Estimated by a model fitted to DFT

| crystal | symmetry | system | method | remark | result |
|---|---|---|---|---|---|
| Cu2O | Pn-3m | F_O-Na_i pair | ML-predicted HSE06 | shallow levels aren't counted | thermodynamic charge transition level (+2/0) from the valence band 0.34 eV |
| sinoite (Si2N2O) | - | As_O-Zr_Si pair | estimated HSE06 | - | stabilization energy of the pair in As_O(0) + Zr_Si(0) → As_O–Zr_Si(0) 0.33 eV |
| zinc-blende SiGe | - | S occupying one Si site in the first coordination shell of one Ge atom in an interstitial position, an ordered alloy | estimated HSE06 | shallow levels aren't counted | transition level above valence band (+2/0) 0.34 eV |
| wurtzite AlN | - | complex of one Fe atom in place of a host Al atom and the Fe_Al substitutional defect at nearest-neighbour separation | ML-HSE06 | - | neutral binding energy 0.2 eV |
| zinc-blende SiC | - | Nb on Si's site next to O on C's site | ML-HSE06 | shallow levels aren't counted | ε(+1/0) referenced to the valence band edge 2.01 eV |
| beta-Si3N4 | P63/m | nearest-neighbour pair of the B-on-Si substitution and interstitial Cr | ML-HSE06 | - | pair binding energy at total charge -2 -0.03 eV |
| HfZrO4 | Pc | Fe substituting for Hf with the V_O defect as its nearest neighbour, an ordered alloy | ML-predicted HSE06 | - | pair binding energy for a Fermi level at the host's own trapped hole's level 0.31 eV |
| h-BN | P63/mmc | interstitial Cu immediately neighbouring O at a site normally held by N | ML-HSE06 | shallow levels aren't counted | +1/0 ionization level above the VBM 2.4 eV |
| m-HfO2 | - | La at a site normally held by Hf as a nearest neighbour of F at an interstitial site | surrogate HSE06 | - | binding energy (positive if they attract) (La_Hf(-1) + F_i(-1) → La_Hf–F_i(-2)) 0.43 eV |
| ZB InP | - | one As atom in place of a host In atom paired with a single W atom replacing In at nearest-neighbour distance | ML-predicted HSE06 | - | energy gain upon As_In(+1) + W_In(+1) → As_In–W_In(+2) 0.23 eV |
| wurtzite GaN | - | nearest-neighbour configuration of a single H interstitial and Nb on the Ga sublattice | estimated HSE06 | - | binding energy (positive if they attract) (Nb_Ga(+2) + H_i(+1) → Nb_Ga–H_i(+3)) -0.67 eV |
| rutile SnO2 | - | Be on the Sn sublattice as a nearest neighbour of the Be-on-Sn substitution | ML-predicted HSE06 | shallow levels aren't counted | energy of the -3/-4 transition above the valence band top 2.74 eV |
| hafnon (HfSiO4) | - | nearest-neighbor pair of substitutional Nb on the Si sublattice and C on the O site | ML-HSE06 | shallow levels aren't counted | transition level for +5/+3 relative to the VBM 1.94 eV |
| Al2O3 | C2/m | vacancy-mediated Nb diffusion, θ-phase, on Al's site, paired with a vacancy of Al, charge -1 | surrogate r2SCAN | - | hopping barrier for long-range diffusion 2.78 eV |
| wurtzite ZnO | - | complex of nitrogen on the oxygen site and zirconium in place of one zinc atom | surrogate HSE06 | shallow levels aren't counted | transition level above valence band (+2/+1) 0.06 eV |
| baddeleyite (ZrO2) | - | substitutional tungsten impurity at the zirconium site paired with vanadium at an interstitial site | estimated HSE | - | binding energy (positive if they attract) (W_Zr(+1) + vanadium_i(+2) → W_Zr–vanadium_i(+3)) 0.02 eV |